Machine-learning estimates, not calculations

When the Hf_Ga–As_N complex in wurtzite gallium nitride is calculated with estimated HSE06 (remark: shallow levels aren't counted), the ε(+2/+1) − Ev is 0.04 eV. When the Br_O–Al_Si complex in α-quartz silica is calculated with ML-estimated HSE06 (remark: shallow levels aren't counted), the ε(+2/+1) − Ev is 0.17 eV. When the Mnᵢ–Y_Hf complex in monoclinic hafnium oxide is calculated with estimated HSE06 (remark: shallow levels aren't counted), the ε(+4/+3) − Ev is 0.87 eV. We ran ML-estimated HSE06 on Re on Zr's site next to a vacancy of Hf in HfZrO4 (Pc) (an ordered alloy) (remark: shallow levels aren't counted) and found that its ε(-1/-2) − Ev is 3.28 eV. We ran ML-HSE06 on the Ni_Al–Mg_Al complex in wurtzite aluminum nitride (remark: shallow levels aren't counted) and found that its ε(-1/-2) − Ev is 2.07 eV. We ran surrogate HSE06 on Sr on Si's site next to interstitial F in 4H-SiC (P63mc) (remark: shallow levels aren't counted) and found that its ε(-1/-2) − Ev is 1.93 eV. When K on Sc's site next to Si on Sc's site in cubic Sc2O3 (Ia-3) is calculated with ML-HSE06 (remark: shallow levels aren't counted), the ε(+2/+1) − Ev is 0.42 eV. When the Sc_La–Ga_La complex in rhombohedral lanthanum aluminate (R3̄c) is calculated with ML-predicted HSE06 (remark: shallow levels aren't counted), the ε(+1/0) − Ev is 0.29 eV. We ran ML-HSE06 on the Zr_Mo–Si_Mo complex in 2H-molybdenum disulfide (remark: shallow levels aren't counted) and found that its ε(-2/-3) − Ev is 1.1 eV. We ran ML-predicted HSE06 on the Sc_Si–Ba_Si complex in beta-silicon nitride (remark: shallow levels aren't counted) and found that its ε(-1/-2) − Ev is 2.39 eV. When the Nᵢ–Ge_B complex in cubic boron arsenide is calculated with surrogate HSE06 (remark: shallow levels aren't counted), the ε(+1/0) − Ev is 0.1 eV. When the B_Ga–B_Ga complex in monoclinic gallium oxide is calculated with ML-estimated HSE06 (remark: shallow levels aren't counted), the ε(+2/+1) − Ev is 0.53 eV.